F4H15NO12Si5 (P21); ML-r2SCAN+rVV10; me* 0.6 mₑ